Estimated by a model fitted to DFT

One Cl atom in place of a host O atom as a nearest neighbour of substitutional Y on the Ge site in α-quartz GeO2 in P3121 was studied in ML-estimated HSE06, where its binding energy (attraction positive) for Cl_O(+1) + Y_Ge(-1) → Cl_O–Y_Ge(0) equals 1.4 eV.
Within estimated r2SCAN, interstitial Ti in the 0 charge state in 3C-SiC is found to have an energy barrier for diffusion (excluding formation) of 2.24 eV.
Lu substituting for Si paired with the O vacancy in α-quartz SiO2 was studied in estimated HSE06 (remark: shallow levels aren't counted), where its transition level for +1/-1 relative to the VBM equals 4.44 eV.
The nearest-neighbour pair of the Nb-on-Ti substitution and Ge on the Ti sublattice in anatase (TiO2) was studied in surrogate HSE06, where its binding energy (positive if they attract) (Ge_Ti(0) + Nb_Ti(+1) → Ge_Ti–Nb_Ti(+1)) equals 0.02 eV.
Within surrogate HSE06, migration of interstitial tantalum in ZnTe in F-43m (zinc-blende, charge +3) is found to have a migration barrier of 1.6 eV.
Sn on Si's site next to Te on N's site in β-Si3N4 was studied in estimated HSE06 (remark: shallow levels aren't counted), where its (+1/-1) level measured from the valence band maximum equals 3.19 eV.
An O atom at an interstitial site beside Te at an O site in β-Ga2O3 was studied in surrogate HSE06, where its binding energy (positive if they attract) (Te_O(0) + O_i(-2) → Te_O–O_i(-2)) equals 0.72 eV.
Iron in an interstitial position paired with vanadium in an interstitial position in Si was studied in ML-HSE06 (remark: shallow levels aren't counted), where its transition level above valence band (+1/0) equals 0.89 eV.
Within ML-estimated HSE06, a complex of the Mg_W substitutional defect and the Nb_W substitutional defect at nearest-neighbour separation in 2H-WS2 in P63/mmc is found to have a binding energy (attraction positive) for Mg_W(-2) + Nb_W(-1) → Mg_W–Nb_W(-3) of -1.12 eV.
Within surrogate HSE06, the Cu interstitial directly beside substitutional Ge on the In site in bixbyite In2O3 is found to have a binding energy (positive if they attract) (Ge_In(+1) + Cu_i(+2) → Ge_In–Cu_i(+3)) of -0.39 eV.
Interstitial Pd atoms carrying total charge 0 in BN (zinc-blende) was studied in ML-predicted HSE06, where its kinetic barrier to long-range diffusion equals 1.46 eV.
S at a site normally held by O in the first coordination shell of one Fe atom in an interstitial position in HfO2 in Pca21 was studied in ML-HSE06, where its energy gain upon S_O(-2) + Fe_i(-2) → S_O–Fe_i(-4) equals 0.49 eV.
Within surrogate HSE06, In on Ga's site next to interstitial vanadium (V, which isn't a vacancy) in zinc-blende GaAs in F-43m (remark: shallow levels aren't counted) is found to have a (2+/+) thermodynamic transition level above the valence band edge of 0.41 eV.
Migration of interstitial S in Al2O3 in C2/m (θ-phase, charge +2) was studied in estimated r2SCAN, where its energy barrier for diffusion (excluding formation) equals 0.78 eV.
Within estimated r2SCAN, vacancy-mediated Fe_Zr (V_Zr partner) in charge state 0 in tetragonal ZrO2 is found to have a diffusion barrier of 3.02 eV.
Ga_int carrying total charge -1 in Hf0.5Zr0.5O2 in hafnia's polar orthorhombic form, with Hf and Zr in alternate (001) planes was studied in ML-estimated r2SCAN, where its migration barrier equals 1.09 eV.